Neural-network predictions for real and hypothetical materials.

crystal, method, remark, result
amorphous As80Sc14Y6 oxide, ML-r²SCAN, a learned potential made the glass, predicted electronic band gap taking tail states into account 3.45 eV
"germanium-arsenic-selenium glass (19 at.% Ge, 3 at.% As and 78 at.% Se)", ML-r2SCAN+D3, a learned potential made the glass, predicted bandgap without tail states 1.77 eV
Al-Si-La-O glass (cation ratio Al:Si:La = 68:25:7), ML-r²SCAN, a learned potential made the glass, predicted electronic band gap taking tail states into account 4.24 eV
"germanium-antimony-selenium glass (42 at.% Ge, 19 at.% Sb and 39 at.% Se)", ML-r2SCAN+D3, a learned potential made the glass, predicted bandgap without tail states 1.18 eV
"arsenic-antimony-tellurium glass (46 at.% As, 21 at.% Sb and 33 at.% Te)", ML-HSE06, a learned potential made the glass, predicted bandgap without tail states 1.29 eV
"silicon-arsenic-sulfur glass (13 at.% Si, 56 at.% As and 31 at.% S)", ML-r2SCAN+D3, a learned potential made the glass, predicted bandgap without tail states 1.70 eV
amorphous Te15Ge16Se69, ML-r2SCAN+D3, a learned potential made the glass, predicted bandgap without tail states 1.52 eV
silicon-arsenic glass (57 at.% Si and 43 at.% As), ML-HSE06, a learned potential made the glass, predicted bandgap without tail states 2.01 eV
amorphous Ti43Si37Sr20 oxynitride with 36% N, ML-r²SCAN, a learned potential made the glass, predicted electronic band gap taking tail states into account 2.25 eV
Si-Mg-Y-O glass (cation ratio Si:Mg:Y = 58:38:4), ML-r²SCAN, a learned potential made the glass, predicted electronic band gap taking tail states into account 4.40 eV
Si-Al-O glass (cation ratio Si:Al = 63:37), ML-r²SCAN, a learned potential made the glass, predicted electronic band gap taking tail states into account 4.72 eV
germanium-tellurium glass (63 at.% Ge and 37 at.% Te), ML-HSE06, a learned potential made the glass, predicted bandgap without tail states 1.28 eV
amorphous As37Si6Se34S23, ML-HSE06, a learned potential made the glass, predicted bandgap without tail states 2.44 eV
"gallium-arsenic-sulfur glass (9 at.% Ga, 11 at.% As and 80 at.% S)", ML-r2SCAN+D3, a learned potential made the glass, predicted bandgap without tail states 1.83 eV
amorphous As81Ta16Y3 oxide, ML-HSE06, a learned potential made the glass, predicted electronic band gap taking tail states into account 4.45 eV
amorphous Si36Sb51Se13, ML-r2SCAN+D3, a learned potential made the glass, predicted bandgap without tail states 1.16 eV
"tellurium-sulfur-oxygen glass (49 at.% Te, 16 at.% S and 35 at.% O)", ML-HSE06, a learned potential made the glass, predicted bandgap without tail states 1.81 eV
"antimony-selenium-sulfur glass (19 at.% Sb, 70 at.% Se and 11 at.% S)", ML-HSE06, a learned potential made the glass, predicted bandgap without tail states 1.61 eV
"germanium-arsenic-antimony-selenium-sulfur glass (3 at.% Ge, 27 at.% As, 4 at.% Sb, 30 at.% Se and 36 at.% S)", ML-r2SCAN+D3, a learned potential made the glass, predicted bandgap without tail states 1.86 eV
Sr36.6Ga8.4Mg7.3O30N17.6 glass, ML-HSE06, a learned potential made the glass, predicted electronic band gap taking tail states into account 2.49 eV
amorphous Sb23Ga6S49Se22, ML-r2SCAN+D3, a learned potential made the glass, predicted bandgap without tail states 1.21 eV
germanium-selenium glass (58 at.% Ge and 42 at.% Se), ML-r2SCAN+D3, a learned potential made the glass, predicted bandgap without tail states 1.32 eV
"germanium-silicon-sulfur glass (5 at.% Ge, 42 at.% Si and 53 at.% S)", ML-r2SCAN+D3, a learned potential made the glass, predicted bandgap without tail states 2.30 eV
amorphous Sr43As36Y21 oxide, ML-HSE06, a learned potential made the glass, predicted electronic band gap taking tail states into account 4.77 eV